Surrogate-model predictions for possibly hypothetical materials (not simulated directly).

Pr<sub>2</sub>Zn<sub>17</sub> (P6<sub>3</sub>/mmc) / ML-DFT-r2SCAN / resistivity times mean free path along worst axis 24.0 ×10⁻¹⁶ Ω m²
CaScTiAl (F-43m) / ML-DFT-r2SCAN / transverse sound speed 3.57 km/s